Learned estimates of DFT results for known or invented materials:

When Rh7Pt3Sn2Nb7Mn7 (I4/mmm) is calculated with ML-r2SCAN, the spectral reflectance R(λ) at 550 nm is 55 %.
When Pm-3m LuMg(100) on Fd-3m Gd2Ti2O7(110) is calculated with ML-r²SCAN+rVV10 with HSE06 band edges (remark: this method failed a lab check; 4f levels left out), the barrier height ΦBp is 3.9 eV.
We ran ML-r2SCAN on GaAg2BSe4 (R-3) and found that its phonon free energy at 1000 K is -430 meV per atom.
When trigonal SiTe2 (01-11) on a cubic RbAu (110) substrate is calculated with ML-r²SCAN+rVV10 with HSE06 band edges (remark: this method failed a lab check), the barrier height ΦBp is 0.0 eV.